# A fitted model's guesses

| Crystal | Theory | Remark | Formation energy [eV/atom] |
|---|---|---|---|
| non-crystalline As49Ag20Se31 | ML-r2SCAN+rVV10 | a learned potential made the glass | 0.05 |
| amorphous Co55Si20B15P10 | ML-r²SCAN | a learned potential made the glass | -0.17 |
| a-Fe81Ta19 | ML-r²SCAN | a learned potential made the glass | 0.13 |
| non-crystalline P91F9 (mass density 3.112 g cm⁻³) | ML-r2SCAN+rVV10 | a learned potential made the glass | 0.13 |
| non-crystalline Sb25Ge19Ag49Te7 | ML-r2SCAN+rVV10 | a learned potential made the glass | 0.20 |
| non-crystalline Si65H17N18 (mass density 2.475 g cm⁻³) | ML-r2SCAN+rVV10 | a learned potential made the glass | -0.13 |
| non-crystalline 66.3SnO2–18.3Ga2O3–15.4WO3 (mol%) | ML-r2SCAN+rVV10 | a learned potential made the glass | -1.88 |
| non-crystalline 55MgO–45SrO (mol%) | ML-r2SCAN+rVV10 | a learned potential made the glass | -2.88 |